Crystal  Space group  System  Functional  Remark  Result
AlP(001) contacted by YGa$_6$  -  -  ML-r²SCAN  -  interfacial energy σ 0.29 J/m²
cubic Sr$_{27}$PS$_{26}$  F-43m, no. 216  (311)-oriented surface  ML-r²SCAN  -  surface energy σ 0.64 J/m²
Sc(0001) on top of ThO$_2$(110) (fluorite structure)  -  -  ML-r2SCAN+rVV10 with HSE06 band edges  -  Φ$_{Bn}$ 1.47 eV
Ca(N3)2  Fddd  Pd on N's site  ML-HSE  further charges may be stable  transition level ε(0/-1) measured from the VBM 2.81 eV